| formula | space group | case | method | remark | result |
|---|---|---|---|---|---|
| amorphous Co67Sr33 oxide | - | - | ML-r²SCAN with HSE06's shift | a learned potential made the glass; this method failed a lab check | predicted Tauc bandgap Eg 3.75 eV |
| La₂O₂S(0001)/AuSn₄(010) | - | - | ML-r²SCAN+rVV10 | this method failed a lab check | W_sep 0.59 J m⁻² |
| orthorhombic Sr₈Zn₁₆GaBi₃Au₁₂ | Amm2 | - | ML-DFT-r2SCAN | - | formation energy from the elements -0.51 eV/atom |
| hexagonal YIr₃Ga₂(0001) surface | P6/mmm | - | ML-DFT-r2SCAN | - | work function 4.46 eV |
| 1L-PtTe₂ supported on W(100) | - | - | ML-r²SCAN+rVV10 with HSE06 band edges | this method failed a lab check | Schottky barrier to the conduction band 1.22 eV |
| monoclinic Y₄InN₅ | C2/m | - | ML-DFT-r2SCAN | - | predicted energy band gap 1.23 eV |
| tetragonal TiPd₂Mn | P4/mmm | - | ML-DFT-r2SCAN | - | predicted energy band gap 0.00 eV |
| ZrMo | Imma | neutral Mo vacancy, Mo-rich | ML-DFT-r2SCAN | - | ΔEf 2.46 eV |
| tetragonal HfZr₂As₂ | P4/mbm | - | ML-DFT-r2SCAN | - | predicted energy band gap 0.00 eV |
| tetragonal Ta₂VMg₉ | P4/mmm | - | ML-DFT-r2SCAN | - | predicted energy band gap 0.00 eV |
| monoclinic Ni₂Ge₃O₈ | C2/m | O monovacancy (VO) | ML-r²SCAN with HSE06 band edges | further charges may be stable | transition level ε(0/−1) measured from the VBM 4.10 eV |
| melt-quenched amorphous Te₀.₈₅Mg₀.₁₅O₁.₈₅ | - | - | ML-r²SCAN with HSE06's shift | a learned potential made the glass; this method failed a lab check | predicted Tauc bandgap Eg 3.63 eV |
| ScTi2Ge | P2/c | - | ML-DFT-HSE06 | - | predicted energy band gap 0.00 eV |
| a-Al₁₆Co₇₆Fe₈ | - | - | ML-DFT-r2SCAN | a learned potential made the glass; the modulus is about 15% above a fully relaxed glass's | Young's modulus 155 GPa |
| monoclinic Rb₂LiVBr₆ | C2/m | - | ML-r²SCAN+U+rVV10 | - | formation energy from the elements -1.59 eV/atom |
| orthorhombic CrNiAs₂(230) surface | Pmn2₁ | - | ML-DFT-PBEsol | - | surface formation energy 1.35 J m⁻² |
| hexagonal Sc₂₀In₅Sn₂Ge₃C₁₀ | P-6m2 | - | ML-DFT-r2SCAN | - | shear modulus μ 70 GPa |
| monoclinic Sr₄Al₂O₇(100) surface | P2₁/c | - | ML-DFT-r2SCAN | - | IP 3.99 eV |
| monoclinic Ba₄AsPI₂ | P2/m | - | ML-r²SCAN+rVV10 | - | electron effective mass 0.47 m_0 |
| melt-quenched amorphous SiO₂-La₂O₃-TiO₂ (19.8 mol% La₂O₃ and 7.2 mol% TiO₂, balance SiO₂) | - | - | an ML model of a learned potential | - | mass per unit volume 3.76 g/cm3 |
| trigonal Pr₂MnGa₃ | P3m1 | - | ML-DFT-PBEsol | - | bulk modulus K 71 GPa |
| monoclinic MnCu₂Sn₈Au₂ | Cm | - | ML-DFT-r2SCAN | - | bulk modulus K 67 GPa |
| monoclinic Sr₂La₂BeZnBi₈S₂ | Cm | - | ML-r²SCAN+rVV10 | - | bulk modulus K 44.9 GPa |
| hexagonal Cr₄Ga₂CoS₉ | P6₃ | - | ML-DFT-r2SCAN | - | effective mass of holes 5.0 m_0 |
| monoclinic Li₃La₂AgO₈ | P2₁ | - | ML-DFT-r2SCAN | - | high-frequency dielectric constant 5.07 |
| tetragonal AgGa₈Al₂ | P4/mmm | - | ML-DFT-r2SCAN | - | plasma frequency 8.53 eV |
| Sr4Ce3SnO12 | P4/mmm | - | ML-DD-r²SCANH with spin-orbit coupling | - | predicted energy band gap 4.83 eV |
| monoclinic magnesium pyrovanadate (Mg₂V₂O₇) | P2₁/c | H interstitial (Hᵢ) | ML-DD-RSH-CAM | further charges may be stable | transition level ε(+1/0) measured from the VBM 2.74 eV |
| rhombohedral Sr₃Pt₇Zn₂(10-11) surface | R-3m | - | ML-DFT-r2SCAN | - | surface formation energy 1.26 J m⁻² |
| 1L-ZrS₂ supported on Co(0001) | - | - | ML-r²SCAN+rVV10 | - | unrelaxed separation energy per unit area 1.44 J m⁻² |
| PtAl2 on Si(001), with segregated Ti | - | - | ML-r²SCAN with HSE06 band edges | this method failed a lab check | Schottky barrier to the conduction band 0.55 eV |
| orthorhombic Li₂SnV₂O₆(001) surface | Pnma | - | ML-DFT-r2SCAN | - | IP 3.60 eV |